Estimates for ideal, clean interfaces

hexagonal TaB2(0001)/trigonal SrMg2As2(10-11) interface by ML-predicted r²SCAN+rVV10 (remark: this method failed a lab check: work of separation) -> work of separation 1.61 J/m^2
Cmcm Hf3AlN(010) on P-43m Cu3NbS4(110) by ML-predicted r²SCAN+rVV10 (remark: this method failed a lab check: work of separation) -> work of separation 3.09 J/m^2